Estimated by a model fitted to DFT

formula	functional	remark	work of separation [J/m²]
Nd2O2S(0001) [P-3m1]/InN(0001)A [P6_3mc] interface	ML-estimated r2SCAN+rVV10	-	1.79
ZrNi3(10-10) [P6_3/mmc]/Na2Te(111) [Fm-3m] interface	ML-estimated r2SCAN+rVV10	this method failed a lab check: work of separation	1.1
P63/mmc Tc(0001) on I4/mcm CuAl2(110)	ML-estimated r2SCAN+rVV10	-	4.4
Au(001)/Ti-ended Mn5Si3-structured Ti5Si3(0001) stack	ML-estimated r2SCAN+rVV10	this method has passed no lab check, and failed one on pairs that react	3.66
SrMg(100) [Pm-3m]/CaSnO3(10-14) [R-3] interface	ML-estimated r2SCAN+rVV10	this method failed a lab check: work of separation	2.06
SnF4(001) [I4/mmm]/BaS(100) [Fm-3m] interface	ML-estimated r2SCAN+rVV10	-	0.36
P-6m2 LiPd(0001) on Pmmn Ag3Sn(100)	ML-estimated r2SCAN+rVV10	-	2.17
R-3m SrSn2As2(0001) on P-3m1 BaMg2Bi2(0001)	ML-estimated r2SCAN+rVV10	this method failed a lab check: work of separation	0.45
Fm-3m HfO2(110) on F-43m LiZnN(110)	ML-estimated r2SCAN+rVV10	-	3.07
Pm-3m TiRu(100) on R3c Ag3AsS3(11-20)	ML-estimated r2SCAN+rVV10	this method failed a lab check: work of separation	3.01
HoTl(111) [Pm-3m]/LaRu2(111) [Fd-3m] interface	ML-estimated r2SCAN+rVV10	-	2.84
Dy2O2Te(103) [I4/mmm]/Ca2PI(0001) [R-3m] interface	ML-estimated r2SCAN+rVV10	-	0.24
Tc(0001) [P6_3/mmc]/Ca(100) [Fm-3m] interface	ML-estimated r2SCAN+rVV10	-	2.27
Zr(0001) [P6_3/mmc]/AcOBr(001) [P4/nmm] interface	ML-estimated r2SCAN+rVV10	this method failed a lab check: work of separation	0.63
Ru4Si3(001) [Pnma]/HfN(100) [Fm-3m] interface	ML-estimated r2SCAN+rVV10	-	3.17
NbP(103) [I4_1md]/Nd(0001) [P6_3/mmc] interface	ML-estimated r2SCAN+rVV10	-	2.83